Estimated by a model fitted to DFT

According to estimated HSE06, the 1NN complex of P occupying one N site with one Na atom in an interstitial position in hexagonal GaN has a reaction energy gain for P_N(0) + Na_i(+1) → P_N–Na_i(+1) of 0.22 eV.